Estimated by a model fitted to DFT

2H-WSe2 (P6_3/mmc), defect pair of a Be dopant on a W site and a W vacancy (BeW–VW) by ML-estimated HSE06 (remark: shallow levels aren't counted) -> double acceptor level (1-/2-) below E_c 0.7 eV